{"compound": "Ge2RhSr", "space_group": "R-3m, no. 166", "method": "ML-r²SCAN", "volume-specific absorption cross-section σ_abs/V of a small sphere in H₂O (700–1350 nm) [μm²/μm³]": 7.1}